Estimates, from a fitted model

# ML-estimated volume per atom [Å³]; ML-estimated formation energy [eV/atom]; ML-estimated bulk modulus [GPa]; ML-estimated total thermal conductivity [W/(m K)]; ML-estimated Young modulus [gigapascals]
ordered Ba0.5Sr0.5NaPO4: 13.3, -3.0, 70, 1.7, 92
Zr3H2CF12 [Cm, no. 8]: 13.0, -3.2, 36, 1.7, 41.4
intermetallic Y2Au3Al9 [Cmcm, no. 63]: 18.3, -0.57, 110, 30, 149
NdTe2S: 27, -1.3, 51, 25, 62
TiSmBrO3: 16.2, -3.3, 80, 2.1, 104
CoPt3O4 (cobalt platinum oxide): 11.3, -0.71, 260, 90, 209
La2O2SeS2: 21, -2.6, 68, 1.8, 88
Ba1.7Sr0.3Ce3BrO8 [C2/c]: 17.3, -3.4, 90, 2.4, 114
RbAl3F10 (rubidium aluminum fluoride): 12.3, -3.8, 58, 3.7, 106
intermetallic Cu13Pb9: 18.3, 0.09, 66, 28, 67
CsAgSeN4: 21, 0.12, 16, 0.8, 20.2
Ti10Hg14SrN4O8: 15.5, -1.3, 100, 2.5, 108
Rb3SiO4F3: 16.9, -2.3, 33, 0.8, 35.8
K6Mo10O33 (potassium molybdenum oxide): 16.0, -2.1, 25, 2.6, 35.6
CaTiH1.8F4.2: 12.0, -2.9, 55, 2.6, 77
V1.9Co0.1O3 (vanadium cobalt oxide): 10.0, -2.5, 190, 5.3, 207
intermetallic LaCaCo2: 25, -0.07, 44, 4.9, 47.2
Cu2MgB2Se6: 19.8, -0.44, 52, 1.9, 58
RbLaCO5: 15.2, -2.4, 60, 1.5, 64
intermetallic Tb0.2Pr0.8InAu: 24, -0.77, 80, 10, 99
InW3C14I2O14: 19.1, -0.75, 19, 3.4, 25.4
Pr5Ga4Br4 (praseodymium gallium bromide): 27, -1.4, 50, 3.8, 68
CaLi2SiS4: 19.3, -1.6, 48, 2.5, 60
HfNi2Si (hafnium nickel silicide): 13.4, -0.75, 180, 11, 202
InAsH6I6O22: 13.4, -0.75, 30, 1.0, 40.8
MgH6O3F2: 8.2, -1.7, 33, 2.6, 49.6
intermetallic Gd2Pb: 30, -0.66, 52, 3.1, 70
Pr2WO6 (praseodymium tungsten oxide): 14.1, -3.2, 130, 2.5, 147
GdRbAs2O7: 16.2, -2.3, 51, 1.8, 67
Hf0.4Ti0.6Se2: 23, -1.3, 39, 2.8, 56
Pr12Cl17O6: 23, -3.0, 51, 1.4, 59
In2SnS (indium tin sulfide) [I-42d, no. 122]: 30, -0.29, 48, 2.0, 44.9